Estimates for ideal, clean interfaces

At the estimated r2SCAN+rVV10 level, ZrTe3(001) deposited on Ca4As2O(001) (remark: this method failed a lab check: work of separation) shows a work per unit area to separate the interface into two free surfaces of 0.5 J/m^2.
At the estimated r2SCAN+rVV10 level, Pt2Si(101) deposited on Ni3N(0001) shows a work per unit area to separate the interface into two free surfaces of 3.61 J/m^2.
At the estimated r2SCAN+rVV10 level, I4/mcm Zr2Si(101) on Pm-3m Ni3Si(111) shows a work per unit area to separate the interface into two free surfaces of 3.7 J/m^2.
According to estimated r2SCAN+rVV10, Im-3m Nb(110) on Pm-3n Mo3Ga(111) has a work per unit area to separate the interface into two free surfaces of 4.59 J/m^2.
At the estimated r2SCAN+rVV10 level, MoN(10-10) deposited on CrB(010) shows a work per unit area to separate the interface into two free surfaces of 5.23 J/m^2.
According to estimated r2SCAN+rVV10, RuAl(110) on HfC(110) (rock salt structure) (remark: this method has passed no lab check, and failed one on pairs that react) has a reversible work per unit area to separate the interface into two free surfaces of 4.37 J/m^2.
At the estimated r2SCAN+rVV10 level, SrGa4(112) deposited on TbHg(111) shows a work per unit area to separate the interface into two free surfaces of 1.97 J/m^2.
At the estimated r2SCAN+rVV10 level, LaOF(101) deposited on InP(111)B shows a work per unit area to separate the interface into two free surfaces of 0.73 J/m^2.